1. amorphous Co78Hf22: ML-r2SCAN meta-GGA (remark: a learned potential made the glass) density 10.9 g/cm³
2. Nb3Sb2Te5 [I-43m, no. 217], point defect C_i: an ML model of the study of a defect (r2SCAN+rVV10, against HSE06's band edges) (remark: further charges may be stable) defect's formation energy in mid-gap, under the growth that favours it 4.1 eV
3. Pd2Cu2P [Ccc2, no. 37], neutral point defect Va_Cu, Cu-rich: ML-r2SCAN meta-GGA defect formation energy 0.6 eV
4. ScHf2Al3C5 [P63/mmc, no. 194]: ML-r2SCAN meta-GGA phonon-limited resistivity at 300 K 38 μΩ cm
5. Sc3AlO6 [R-3, no. 148], (21-34) facet, from the bulk band edges: ML-r2SCAN meta-GGA ionization energy 6.2 eV
6. LaOBr (001)/NiAl (110) interface: ML-r2SCAN+rVV10 (remark: this method failed a lab check) work of separation 0.2 J/m²
7. SrZrO3/BaTi0.75Ge0.25O3 heterojunction (substrate: NaNbO3(001)): an ML model of a dielectric-dependent hybrid + spin-orbit coupling (remark: this method failed a lab check) hole barrier from the first layer into the second -0.7 eV
8. a-(Ta2O5)0.306(TeO2)0.486(La2O3)0.083(TiO2)0.125: ML-r2SCAN meta-GGA (remark: a learned potential made the glass) formation energy -2.5 eV/atom
9. In0.375Al0.625As/AlAs heterojunction (substrate: InAs(001)): ML-HSE06 + spin-orbit coupling (remark: this method failed a lab check) electron barrier from the first layer into the second 0.0 eV
10. Mg2ZrO4 [Pbam]: ML-r2SCAN meta-GGA static permittivity 23
11. Sr2Os2As2O [I4/mmm]: ML-r2SCAN meta-GGA bulk modulus 93 GPa
12. K3Mg3Tl2I6Br9 [Cmcm]: ML-r2SCAN meta-GGA electronic permittivity by r2SCAN 3.9
13. monoclinic Cu2GeSe3 (010) on hexagonal ZrB2 (10-11): ML-r2SCAN+rVV10 (remark: this method failed a lab check) work of separation 1.9 J/m²
14. Ca2Ga5Ag4Pd5 [Immm, no. 71], (121) facet: an ML model of the study of adsorption in HSE06 (starting from r2SCAN's structures) adsorption energy of H by HSE06 -0.3 eV
15. ordered Al5.25Ga0.75WO12 [R-3, no. 148]: ML-r2SCAN meta-GGA bulk modulus 237 GPa
16. rhombohedral BaSnF6 (11-20)/orthorhombic perovskite KNbO3 (100) interface: ML-r2SCAN+rVV10 with HSE06 band edges valence offset (film less substrate) -4.1 eV
17. Rb2ZnO2 [Pbcn, no. 60], point defect Va_O, in the growth that favours it most: ML-r2SCAN with HSE06 band edges (remark: further charges may be stable) formation energy with Fermi level in mid gap 0.7 eV
18. single-layer Sb2Te3 supported on TaN (100): ML-r2SCAN+rVV10 unrelaxed work of separation 1.9 J/m²
19. orthorhombic perovskite BaTiO3 (010) on orthorhombic AlGaN2 (010) [wurtzite (10-10)]: ML-r2SCAN+rVV10 (remark: this method failed a lab check) work of separation 1.4 J/m²
20. MgBe3Se4 [Pmn21, no. 31]: ML-r2SCAN+rVV10 (remark: without LO-TO splitting) top optical phonon 549 cm-1
21. LuYMgSnO6 [R3, no. 146], (21-31) facet: ML-r2SCAN meta-GGA surface energy 1.5 J/m2
22. a-SiO2/(Ce,Ge)O_x/a-HfO2 (Ce:Ge = 50:50 in the interlayer): ML-r2SCAN meta-GGA (remark: a learned potential made the glass; this method failed a lab check; the HfO2 is largely crystalline) threshold shift -0.40 V
23. W (tungsten) [Pm-3n, no. 223], dilute solid solution of gallium: ML-r2SCAN meta-GGA heat of solution from its element 0.5 eV
24. Pd3NiB3 [Cmcm, no. 63], (041) facet: ML-RPBE adsorption energy of CO by RPBE -0.9 eV